Output of a DFT surrogate for known or invented materials (not calculations):

Within ML-r²SCAN+rVV10, Cs2Ba2USe6 (C2/m) is found to have an average electron effective mass of 16.9 m_e.
Sn2CoTeO6 (Cc) was studied in ML-r²SCAN+U, where its average electron effective mass equals 1.16 m_e.
KRb8LiCu2Sb4 (R3m) was studied in ML-r²SCAN+rVV10, where its average electron effective mass equals 0.270 m_e.
SrAlSiN3 (I4/mmm) was studied in ML-r²SCAN+rVV10, where its average electron effective mass equals 0.60 m_e.